Approximate values from a learned model for real and hypothetical materials:

C2H6O in Pc by ML-HSE → predicted band gap 7.58 eV
Tl2NiSnO6 in C2, No. 5 by ML-HSE → predicted band gap 0.92 eV
AsRh9W3O33 in C2, No. 5 by ML-HSE → predicted band gap 0.27 eV
Sr4TeS3 in R3m by ML-G0W0 with spin-orbit coupling → predicted band gap 3.30 eV
Ce6GaS12 in R-3, No. 148 by ML-HSE → predicted band gap 0.00 eV
AgHg2BSe4 in I-42m by ML-HSE06+D3 → predicted band gap 0.76 eV
PtGe3P2 in P1, No. 1 by ML-HSE → predicted band gap 0.54 eV
BaMnGe2S6 in C2/c, No. 15 by ML-HSE06+D3 → predicted band gap 2.50 eV